Machine-learning estimates, not calculations

At the ML-predicted HSE06 level, Pt at the Ge position paired with F at an interstitial site in zinc-blende SiGe (long-range-ordered alloy) (remark: shallow levels aren't counted) shows a trap level E$_t$ − E$_v$ (+1/−1) of 0.36 eV.
At the surrogate HSE06 level, C at the O position paired with Sr at the Si position in α-quartz silica [P3$_2$21, #154] (remark: shallow levels aren't counted) shows a trap level E$_t$ − E$_v$ (−1/−2) of 5.78 eV.
According to ML-predicted HSE06, S at the N position paired with Sr at the Ga position in hexagonal gallium nitride (remark: shallow levels aren't counted) has a trap level E$_t$ − E$_v$ (+1/0) of 0.39 eV.
At the ML-predicted HSE06 level, P on Si's site next to interstitial Ni in 3C-SiC [F-43m] (remark: shallow levels aren't counted) shows a trap level E$_t$ − E$_v$ (+2/+1) of 0.34 eV.
According to estimated HSE06, a P substitutional paired with a Se substitutional in C (carbon) [Fd$\bar{3}$m, #227] (remark: shallow levels aren't counted) has a trap level E$_t$ − E$_v$ (−1/−2) of 5.3 eV.
According to ML-HSE06, Y at the Hf position paired with a Hf monovacancy in ferroelectric orthorhombic hafnium oxide (remark: shallow levels aren't counted) has a trap level E$_t$ − E$_v$ (−3/−5) of 2.18 eV.
According to ML-HSE06, F at an interstitial site paired with the Si self-interstitial in diamond cubic silicon (remark: shallow levels aren't counted) has a trap level E$_t$ − E$_v$ (+1/−1) of 0.96 eV.
According to ML-predicted HSE06, Ca at the Al position paired with Cl at an interstitial site in sapphire (alumina) (remark: shallow levels aren't counted) has a trap level E$_t$ − E$_v$ (+2/+1) of 0.39 eV.
According to ML-HSE06, C at the S position paired with Y at the Mo position in 2H-molybdenum disulfide (remark: shallow levels aren't counted) has a trap level E$_t$ − E$_v$ (−1/−2) of 0.91 eV.
At the ML-estimated HSE06 level, B at the Zr position paired with Na at the Zr position in monoclinic zirconia (remark: shallow levels aren't counted) shows a trap level E$_t$ − E$_v$ (−1/−2) of 1.29 eV.
At the ML-HSE06 level, As at the La position paired with As at the O position in hexagonal lanthanum oxide [P$\bar{3}$m1, #164] (remark: shallow levels aren't counted) shows a trap level E$_t$ − E$_v$ (+3/+1) of 2.21 eV.